Surrogate-model predictions

## polar orthorhombic HfO2, complex of Ti substituting for Hf and a H atom at an interstitial site
ML-HSE06 results
remark: shallow levels aren't counted
E_C − ε(-2/-3): 0.82 eV